Estimates only: a machine-learned model predicted what each named method would give, and no value below is a calculation or measurement. Some random noise has been added.

Our ML-r²SCAN estimate of the segregation energy per atom (most stable interface position minus a position inside the semiconductor) for the Zr2Cu/Si(100) heterointerface hosting interstitial Cr (remark: an idealized interface) is about -2.0 eV.
Within ML-r²SCAN, the solute segregation energy (energy with the dopant at its preferred interface site less that with it in the semiconductor) for an interstitial Zr atom at the interface of ScGe (CrB type) on SiGe(100) (remark: an idealized interface) comes to -1.3 eV.
Question: For an extra Ru atom between lattice sites sitting between the Pd2Ge film and the Si(111) surface (remark: an idealized interface), what is the interface segregation energy in ML-r²SCAN? Answer: about -1.8 eV.
Question: For substitutional Si on the Ge site at the boundary between Ge(111) and a film of W (bcc) (remark: an idealized interface), what is the segregation energy (energy change on moving the dopant from inside the semiconductor to its most stable interface site) in ML-r²SCAN? Answer: 0.0 eV.
The ML-r²SCAN result for the interfacial dopant segregation energy of substitutional Se where AuCu meets Ge(100) (remark: an idealized interface) is -1.8 eV.
Using ML-r²SCAN, we find that the segregation energy (final minus initial energy as the dopant leaves the semiconductor interior for the best interface site) for Sn substituting for Si at the buried interface of Ir-covered Si(111) (remark: an idealized interface) is -0.1 eV.
For interstitial Mo at the interface between MoN (rock salt) and Si(100) (remark: an idealized interface), ML-r²SCAN gives the bulk-to-interface segregation energy as about -1.2 eV.
The ML-r²SCAN interface segregation energy (referenced to the dopant inside the semiconductor, negative if the best interface site attracts it) for a single Fe interstitial in the interfacial region of VSi2/Si(110) (remark: an idealized interface) is about -2.18 eV.
Question: For a single Co interstitial at the interface between Be and Ge(110) (remark: an idealized interface), what is the dopant segregation energy (positive if the dopant prefers the semiconductor interior to every interface site) in ML-r²SCAN? Answer: -3.2 eV.
Method: ML-r²SCAN; property: segregation energy (minimum dopant energy over interface sites minus its energy within the semiconductor); structure: one Pt atom in an interstitial position in the interfacial region of Sb (arsenic type)/Si(110) (remark: an idealized interface); value: -0.7 eV.
For the Ge-on-Si substitution at the interface that Si(100) forms with Al0.6Nd0.4O1.5 (remark: an idealized interface; a learned potential made the glass), we find the ML-r²SCAN interfacial dopant segregation energy to be -0.3 eV.
Density functional theory with ML-r²SCAN puts the solute segregation energy (energy with the dopant at its preferred interface site less that with it in the semiconductor) for the P-on-Si substitution at the boundary between Si(100) and a film of Re (remark: an idealized interface) at -0.9 eV.
With exchange and correlation described by ML-r²SCAN, the interface segregation energy (lowest-energy interface site minus semiconductor bulk site) for the Sc interstitial at the Si(100) face beneath a layer of PdGe (remark: an idealized interface) is -2.42 eV.
The ML-r²SCAN result for the solute segregation energy (energy with the dopant at its preferred interface site less that with it in the semiconductor) of an interstitial Sc atom where Sc3Si5 meets SiGe(100) (remark: an idealized interface) is about -2.4 eV.
Applied to the Se_Ge substitutional defect at the interface of Sn on Ge(100) (remark: an idealized interface), ML-r²SCAN gives the segregation energy (minimum dopant energy over interface sites minus its energy within the semiconductor) as about -1.5 eV.
[ML-r²SCAN] The best-site segregation energy for substitutional Te on the Si site at the interface that SiGe(110) forms with Hf2Au (remark: an idealized interface) is about -2.9 eV.
The bulk-to-interface segregation energy for the Pd_i defect at an interface site in the Pt/Si(110) stack (remark: an idealized interface), according to ML-r²SCAN, is -1.7 eV.
